crystal & symmetry & theory & predicted E$_{gap}$ [eV] \\
\hline
TiGa$_{2}$MgN$_{4}$ & P2$_{1}$/c & ML-HSE06 & 3.8 \\
InSbGeO$_{6}$ & P312 & ML-HSE06 & 3.5 \\
KNb8O10 & I41/amd & ML-HSE06 & 0.0 \\
InMg$_{2}$PSe$_{5}$ & P3m1 & ML-HSE06 & 1.0 \\